Output of a DFT surrogate for known or invented materials (not first-principles results):

When MgO₅Sr₄ (I4, No. 79) is calculated with ML-DFT (r2SCAN) (remark: without LO-TO splitting), the ω_max(Γ) is 449 1/cm.
We ran ML-r²SCAN+rVV10 on C₈H₁₆N₂O₆ (P2₁/c, No. 14) (remark: without LO-TO splitting) and found that its ω_max(Γ) is 3410 1/cm.
We ran ML-r²SCAN+rVV10 on Ag₆GeRaS₁₂Sn₂Sr₂ (P-1, No. 2) (remark: without LO-TO splitting) and found that its ω_max(Γ) is 401 1/cm.
We ran ML-DFT (r2SCAN) on BaLa₃O₁₃SbSi₃ (P2₁, No. 4) (remark: without LO-TO splitting) and found that its ω_max(Γ) is 1009 1/cm.
When Ca3TeSe2 (P-3m1) is calculated with ML-r²SCAN+rVV10 (remark: without LO-TO splitting), the ω_max(Γ) is 247 1/cm.
We ran ML-DFT (r2SCAN) on ScBe4C2N (P21/m) (remark: without LO-TO splitting) and found that its ω_max(Γ) is 967 1/cm.
When BeMgO₄Zn₂ (Pmn2₁, No. 31) is calculated with ML-DFT (r2SCAN) (remark: without LO-TO splitting), the ω_max(Γ) is 712 1/cm.
When GaGeInO₅ (Pnnm, No. 58) is calculated with ML-r²SCAN+U (remark: without LO-TO splitting), the ω_max(Γ) is 907 1/cm.
When Ac₃AsSe₃ (R3c, No. 161) is calculated with ML-PBEsol+U (remark: without LO-TO splitting), the ω_max(Γ) is 168 1/cm.
When F₈Fe₂Hf (I-42m, No. 121) is calculated with ML-r²SCAN+U (remark: without LO-TO splitting), the ω_max(Γ) is 590 1/cm.
When Ca₃O₇Si₂ (I4/mmm, No. 139) is calculated with ML-r²SCANh (remark: without LO-TO splitting), the ω_max(Γ) is 835 1/cm.
When Pd₄RbSe₂ (Cmmm, No. 65) is calculated with ML-DFT (r2SCAN) (remark: without LO-TO splitting), the ω_max(Γ) is 224 1/cm.